ML-r2SCAN gives Sc<sub>2</sub>AlIn<sub>8</sub> (P4/mmm) a D<sub>calc</sub> of 6.7 g cm⁻³.